Estimates for ideal, clean interfaces

We ran ML-predicted r2SCAN+rVV10 on I-42m Cu2ZnSiTe4(110) on P-3m1 MgI2(0001) and found that its interface separation energy is 0.14 J m⁻².